La5Ni2Au2 in Cmce by ML-DFT-r2SCAN → shear modulus 10.3 GPa